These calculated values have been blurred a little, so none is exact.

With the approximate r²SCAN+rVV10 functional, the unrelaxed interfacial cleavage energy for monolayer MoTe<sub>2</sub> in contact with PtTe works out to 0.69 J/m^2.
Note that the approximate r²SCAN work of separation with slabs frozen at the interface geometry for a largely disordered RuZr/a-HfO<sub>2</sub> gate stack, interfacial oxygen 2 nm⁻² (remark: a learned potential made the glass) is about 3.95 J/m^2.
Applied to S in a void of the film (site 1, with 4 Ti, 2 Ge and 1 Si as neighbours) at a contact of amorphous Ti0.62(Si,Ge)0.38 on Si0.5Ge0.5, sample 4, approximate r²SCAN (Ansatz, on VASP's structure) gives the ΔΦ<sub>Bn</sub> as -0.03 eV.
At the approximate r²SCAN level, the lowest energy found relative to the nearest-neighbour configuration for defects 4.52 Å apart in charge state +3 for Te at a substitutional site next to Bi at a substitutional site in c-Si is -0.1 eV.
Turning to Bi on Ge's site next to S on Ge's site in diamond-cubic Ge (Fd-3m) (remark: a level of Bi_Ge–S_Ge(0) may be missing), the approximate HSE06 pairing energy (neutral pair from neutral constituents, positive means attraction) amounts to about 1.45 eV.
Going by approximate r²SCAN+rVV10, the work of separation W<sub>sep</sub> for P4/nmm Ba2OTe(001) on P-4m2 AlInP2(001) [zincblende (100)] should be about 0.2 J/m^2.
In the case of Pm-3m Ca<sub>3</sub>PN (110)/P2<sub>1</sub>/c Ca<sub>3</sub>WO<sub>6</sub> (10-1), the conduction band offset ΔE<sub>c</sub> (positive if lower in Ca<sub>3</sub>WO<sub>6</sub>) from approximate r²SCAN+rVV10 with HSE06 band edges is 1.01 eV.
As for C on Ga's site next to Si on Ga's site in wurtzite GaN (P63mc), the pairing energy (Fermi energy at the valence band edge, positive means attraction) with approximate HSE06 comes out at -0.04 eV.
Within the approximate r²SCAN approximation, the impurity segregation energy (interface minus bulk Al<sub>0.5</sub>Ga<sub>0.5</sub>As) for B_Al or B_Ga at the Al<sub>0.5</sub>Ga<sub>0.5</sub>As/GaAs(001) interface (impurity sheet density 0.78×10¹⁴ cm⁻²) takes the value -0.10 eV.
What does approximate PBE0 give for the charge-state transition level (5+/4+) referenced to the VBM of a N dopant on an O site next to a Ca dopant on an Al site in alpha-Al<sub>2</sub>O<sub>3</sub> (remark: Ca_Al–N_O(+5) may not be converged; Ca_Al–N_O(+4) can rearrange into a lower defect; Ca_Al–N_O(+4) may not be converged; the host may rearrange around Ca_Al–N_O(+4))? about 0.57 eV.
The value we adopt for the approximate r²SCAN band offset shift (In<sub>0.5</sub>Al<sub>0.5</sub>P − In<sub>0.5</sub>Ga<sub>0.5</sub>P) of boron incorporated on aluminum, gallium or indium sites at the interface between In<sub>0.5</sub>Al<sub>0.5</sub>P and the In<sub>0.5</sub>Ga<sub>0.5</sub>P(001) substrate (impurity sheet density 1.55×10¹⁴ cm⁻²) is about 0.00 eV.
Within approximate r²SCAN+rVV10 with HSE06 band edges, the valence band offset ΔE<sub>v</sub> (positive if lower in Pb<sub>2</sub>O<sub>3</sub>) for P-4m2 AlGaAs<sub>2</sub> (100) [zincblende (110)]/P2<sub>1</sub>/c Pb<sub>2</sub>O<sub>3</sub> (100) comes to about 1.4 eV.
For a La dopant on an Al site next to a F dopant on an O site in sapphire (Al<sub>2</sub>O<sub>3</sub>), the lowest energy found relative to the nearest-neighbour configuration for defects 3.43 Å apart in charge state +1 expected from approximate r²SCAN is 0.76 eV.
Q: What is the approximate dielectric-dependent hybrid+SOC valence band offset ΔE<sub>v</sub> (positive if lower in β-Al<sub>0.5</sub>In<sub>0.25</sub>Ga<sub>1.25</sub>O<sub>3</sub>) for the β-In<sub>0.25</sub>Ga<sub>1.75</sub>O<sub>3</sub>/β-Al<sub>0.5</sub>In<sub>0.25</sub>Ga<sub>1.25</sub>O<sub>3</sub> heterojunction grown on β-Ga<sub>2</sub>O<sub>3</sub>(001) (remark: this method failed a lab check: barrier for holes)? A: -0.15 eV.
